Surrogate-model predictions (not simulated directly)

We ran ML-r2SCAN on Pd3Rb2S4 (space group Fmmm) and found that its bulk modulus K is 23.9 GPa. When TlBiSe2 (space group P-3m1) is calculated with ML-r2SCAN+rVV10, the bulk modulus K is 40.4 GPa. We ran ML-r2SCAN on fluorine in palladium at 600 K and found that its free energy of grain boundary segregation is -0.70 eV. We ran ML-PBEsol on Sc3Se2 (space group R-3m) and found that its ΔEf is -1.35 eV per atom.